Machine-learning estimates, not calculations

{"compound": "MgPd(110)/Nb4AlC3(0001) interface", "method": "surrogate r2SCAN+rVV10", "work of separation [J/m²]": 3.3}
{"compound": "MnIr(112)/Gd2BiO2(001) interface", "method": "surrogate r2SCAN+rVV10", "work of separation [J/m²]": 3.1}
{"compound": "Ba2OTe(001)/TaON(100) interface", "method": "surrogate r2SCAN+rVV10", "work of separation [J/m²]": 0.8}
{"compound": "ZnTe(100)/InGaSb2(001) [zincblende (100)] interface", "method": "surrogate r2SCAN+rVV10", "work of separation [J/m²]": 0.8}
{"compound": "Zr5Al3C(0001)/RuB2(100) interface", "method": "surrogate r2SCAN+rVV10", "work of separation [J/m²]": 3.9}
{"compound": "Sr3SnO(110)/TaN(10-11) [P-62m] interface", "method": "surrogate r2SCAN+rVV10", "work of separation [J/m²]": 1.2}
{"compound": "Nb2O5(100)/LaGaO3(110) interface", "method": "surrogate r2SCAN+rVV10", "work of separation [J/m²]": 1.6}
{"compound": "In(001)/Ta(111) interface", "method": "surrogate r2SCAN+rVV10", "work of separation [J/m²]": 3}
{"compound": "Mo(110)/Pd3B(110) interface", "method": "surrogate r2SCAN+rVV10", "work of separation [J/m²]": 4.2}
{"compound": "Ti2AlC(0001)/LaCd(100) interface", "method": "surrogate r2SCAN+rVV10", "work of separation [J/m²]": 2.8}
{"compound": "Fd-3m LaNi2(111) on Fm-3m ZrB12(111)", "method": "surrogate r2SCAN+rVV10", "work of separation [J/m²]": 4.5}
{"compound": "Tb(10-11)/Be(0001) interface", "method": "surrogate r2SCAN+rVV10", "work of separation [J/m²]": 2.6}
{"compound": "CuRhO2(10-14)/NdPO4(001) interface", "method": "surrogate r2SCAN+rVV10", "work of separation [J/m²]": 1}
{"compound": "ZrSiSe(001)/Cu2GeTe3(010) interface", "method": "surrogate r2SCAN+rVV10", "work of separation [J/m²]": 0.3}
{"compound": "NbPd3(001)/SrZnF4(001) interface", "method": "surrogate r2SCAN+rVV10", "remark": "this method failed a lab check: work of separation", "work of separation [J/m²]": 1.8}
{"compound": "P63/mmc MoS2(0001) on P63/mmc LiO(0001)", "method": "surrogate r2SCAN+rVV10", "work of separation [J/m²]": 0.5}
{"compound": "Co2FeAl(110)/Pr(0001) interface", "method": "surrogate r2SCAN+rVV10", "work of separation [J/m²]": 3}
{"compound": "P21/m Pt6Si5(001) on Pm-3n Nb3Pt(111)", "method": "surrogate r2SCAN+rVV10", "work of separation [J/m²]": 4.5}
{"compound": "WC(10-10)/Sr3SiO(010) interface", "method": "surrogate r2SCAN+rVV10", "remark": "this method failed a lab check: work of separation", "work of separation [J/m²]": 1.7}
{"compound": "PrHg(100)/ZnGa2S4(100) interface", "method": "surrogate r2SCAN+rVV10", "remark": "this method failed a lab check: work of separation", "work of separation [J/m²]": 2.5}
{"compound": "Sn(110)/YNi2(110) interface", "method": "surrogate r2SCAN+rVV10", "work of separation [J/m²]": 2.8}
{"compound": "FeNi3(100)/Cs2S3(010) interface", "method": "surrogate r2SCAN+rVV10", "remark": "this method failed a lab check: work of separation", "work of separation [J/m²]": 1.1}
{"compound": "Cmcm ScSi(001) on P42/mnm MgF2(100)", "method": "surrogate r2SCAN+rVV10", "remark": "this method failed a lab check: work of separation", "work of separation [J/m²]": 0.7}
{"compound": "Ti5Al2C3(0001)/InGaP2(112) [zincblende (110)] interface", "method": "surrogate r2SCAN+rVV10", "remark": "this method failed a lab check: work of separation", "work of separation [J/m²]": 3.1}